Estimates for ideal, clean interfaces

orthorhombic Ni₂Ge(001)/chalcopyrite CaGeN₂(110) interface; estimated r2SCAN+rVV10 (remark: this method failed a lab check: work of separation); work of interfacial separation 2.4 J/m2